## Ca1 Sb2 Si1 (space group P6₃/m), 300 K
ML-r²SCAN+rVV10 results
κL (isotopically pure): 0.9 W/m·K

## BaSrNBr (space group R-3m), at 300 K
ML-r²SCAN+rVV10 results
κL (isotopically pure): 2.3 W/m·K

## Ag1 F4 H2 Rb1 (space group I222), 300 K
ML-r2SCAN results
κL (isotopically pure): 0.8 W/m·K

## In1 Ir1 O5 V1 (space group P1̄), 300 K
ML-r²SCAN+U results
κL (isotopically pure): 8 W/m·K

## As1 Cu2 Na1 Sc2 Se7 (space group I4̄2m)
ML-r²SCAN+rVV10 results
mean κ_lat at room temperature with no phonon–isotope scattering (r2SCAN phonon BTE): 0.8 W/m·K

## Cl1 In1 K6 Te4 (space group P6₃mc), 300 K
ML-r²SCAN+rVV10 results
κL (isotopically pure): 0.4 W/m·K

## Ga1 P3 S6 Tl2 Zn6 (space group Imm2), 300 K
ML-r2SCAN results
κL (isotopically pure): 7 W/m·K

## Cr1 Mo2 O8 Rb1 (space group P3̄m1), 300 K
ML-r²SCAN+U results
κL (isotopically pure): 2.0 W/m·K

## Cu1 O14 S2 Te2 Y2 (space group P1̄), 300 K
ML-r2SCAN results
κL (isotopically pure): 2.3 W/m·K

## PbZrS3 (space group Pnma), at 300 K
ML-r²SCAN+rVV10 results
κL (isotopically pure): 1.4 W/m·K

## Gd2 In1 O6 Y1 (space group P2₁/c), 300 K
ML-r2SCAN results
κL (isotopically pure): 2.5 W/m·K

## Ge1 Li1 Te2 (space group P1̄)
ML-r²SCAN+rVV10 results
mean κ_lat at room temperature with no phonon–isotope scattering (r2SCAN phonon BTE): 0.9 W/m·K

## Bi1 Sb1 Se3 (space group P2/m), 300 K
ML-r2SCAN results
κL (isotopically pure): 1.4 W/m·K

## Bi1 Cl1 O3 Se1 (space group P6₃/mmc), 300 K
ML-r²SCAN+U results
κL (isotopically pure): 1.5 W/m·K

## Ga1 La3 O6 (space group P321), 300 K
ML-r2SCAN results
κL (isotopically pure): 2.6 W/m·K

## Fe1 Mo3 S4 (space group P1̄), 300 K
ML-r2SCAN results
κL (isotopically pure): 1.7 W/m·K

## At3 Cl9 H12 O4 Te2 (space group P2₁)
ML-r2SCAN results
mean κ_lat at room temperature with no phonon–isotope scattering (r2SCAN phonon BTE): 0.5 W/m·K

## Bi1 K1 O6 Se2 (space group C2), 300 K
ML-r2SCAN results
κL (isotopically pure): 0.8 W/m·K

## Bi3 Gd1 O21 Si3 Sr4 V2 (space group P3), temperature: 300
ML-r2SCAN results
mean κ_lat at room temperature with no phonon–isotope scattering (r2SCAN phonon BTE): 1.0 W/m·K

## Lu1 Mo1 N3 (space group C2/c), 300 K
ML-r2SCAN results
κL (isotopically pure): 6 W/m·K

## Ag2GaAlS4 (space group I-4), at 300 K
ML-r2SCAN results
κL (isotopically pure): 0.9 W/m·K

## Ba1 Br3 Rb1 (space group Pnma), temperature: 300
ML-r2SCAN results
mean κ_lat at room temperature with no phonon–isotope scattering (r2SCAN phonon BTE): 0.3 W/m·K

## Co2 Nb1 O24 P6 Ti3 (space group Cm), 300 K
ML-r²SCAN+U results
κL (isotopically pure): 2.7 W/m·K

## Bi2 C1 Cr1 O6 (space group P2₁/c), 300 K
ML-r²SCAN+U results
κL (isotopically pure): 1.5 W/m·K